{"formula": "cesium tribromide", "sg": "#62", "xc": "ML-r2SCAN+rVV10", "speed of sound (transverse waves) [km s⁻¹]": 1.049}
{"formula": "ZrTeS3", "sg": "#14", "xc": "ML-r2SCAN+rVV10", "speed of sound (transverse waves) [km s⁻¹]": 2.00}
{"formula": "Tl2Te5", "sg": "#12", "xc": "ML-r2SCAN+rVV10", "speed of sound (transverse waves) [km s⁻¹]": 1.189}
{"formula": "Sc8Ti3", "sg": "C2/m", "xc": "ML-r2SCAN", "speed of sound (transverse waves) [km s⁻¹]": 3.17}